Values estimated by a neural network for known or invented materials.

At the ML-r2SCAN+rVV10 with HSE06 band edges level, trigonal SnSe2 (0001)/monoclinic Te2O5 (100) shows a hole barrier from SnSe2 into Te2O5 of 2.3 eV. According to ML-r2SCAN+rVV10 with HSE06 band edges, B1 MgO (100)/kesterite-type Cu2ZnSnS4 (001), coincidence cell 2 has a hole barrier from MgO into Cu2ZnSnS4 of -2.1 eV. According to ML-r2SCAN+rVV10 with HSE06 band edges, orthorhombic LaInO3 (110)/orthorhombic RuSb2 (010), coincidence cell 3 has a hole barrier from LaInO3 into RuSb2 of -2.3 eV. According to ML-r2SCAN+rVV10 with HSE06 band edges, rhombohedral InF3 (0001)/orthorhombic AlInN2 (100) [wurtzite (11-20)] has a hole barrier from InF3 into AlInN2 of -4.2 eV.